# Surrogate-model predictions (not calculations)

Crystal & Symmetry & Theory & Plasma frequency [eV] \\
\hline
LaPdGa & P-62m & ML-r²SCAN & 3.3 \\
Y2CoIr & P-31m & ML-r²SCAN & 2.6 \\
Tb3Rh2Ga7 & C2/c & ML-r²SCAN & 2.9 \\
TcZr2In & P4/mmm & ML-r²SCAN & 3.1 \\
Ta6Mn7 & R-3m & ML-r²SCAN & 1.8 \\
LaMg2SnSi & I4mm & ML-r²SCAN & 4.3 \\
Pt7Zn & Fm-3m & ML-r²SCAN & 6.6 \\
Au2GaSn8 & C2/m & ML-r²SCAN & 5.2 \\
Y8Zn2Al & C2/m & ML-r²SCAN & 1.8 \\
CaYCu6 & P-6m2 & ML-r²SCAN & 4.7 \\
Zn2In6Sb9Te3 & Cm & ML-r²SCAN+rVV10 & 1.8 \\
CaScCu24 & I4/mmm & ML-r²SCAN & 5.0 \\
Ce2CoSi3 & P6/mmm & ML-r²SCAN & 1.6 \\
Ba3Al33Si3Ag3W & C2/m & ML-r²SCAN & 3.7 \\
AcCuGa6 & P4/mmm & ML-r²SCAN & 4.6 \\
ScCu2Zn4 & I4/mmm & ML-r²SCAN & 5.1 \\
Zr6Mn4Cr4Ni & P-1 & ML-r²SCAN & 1.7 \\
MgHfAgIn & P4mm & ML-r²SCAN & 4.7 \\
SrSnSb2 & I4/mcm & ML-r²SCAN+rVV10 & 1.3 \\
CrRh5Al2 & I4/mmm & ML-r²SCAN & 3.8 \\
La2In2Rh & C222 & ML-r²SCAN+rVV10 & 2.8 \\
HfZrNb2Cu2In2 & P-4m2 & ML-r²SCAN & 2.8 \\
Nb6VSn & Cmmm & ML-r²SCAN & 3.3 \\
Sc2Cu4Pt5 & Pmm2 & ML-r²SCAN & 4.3 \\